Machine-learning estimates, not calculations

When Br at an O site paired with a Li interstitial in monoclinic HfO2 is calculated with ML-predicted HSE06 (remark: shallow levels aren't counted), the +2/0 thermodynamic level (from VBM) is 4.92 eV.
We ran ML-HSE06 on interstitial Cu next to interstitial F in α-Al2O3 (remark: shallow levels aren't counted) and found that its ε(+1/0) referenced to the valence band edge is 3.26 eV.
We ran ML-estimated HSE06 on Li at an interstitial site in the first coordination shell of one Bi atom in place of a host Si atom in diamond cubic Si (Fd-3m) (remark: shallow levels aren't counted) and found that its thermodynamic charge transition level (+2/+1) from the valence band is 0.78 eV.